## intermetallic YIn [Pm-3m], (210) facet
ML-r2SCAN results
tensile surface stress averaged over directions: 1.37 N/m